Cs2TeCl6 (100) covered by c-BN (110), coincidence cell 3; ML-r²SCAN+rVV10 (remark: this method failed a lab check); separation work 0.16 J/m2
KSmS2 (0001) covered by Nb5Te4 (100); ML-r²SCAN+rVV10 (remark: this method failed a lab check); separation work 0.21 J/m2
MnAs (10-10) covered by TbAs (100); ML-r²SCAN+rVV10 (remark: this method failed a lab check); separation work 0.87 J/m2
Fm-3m VN(100) on R-3c LaAlO3(01-12); ML-r²SCAN+rVV10 (remark: this method failed a lab check); separation work 1.23 J/m2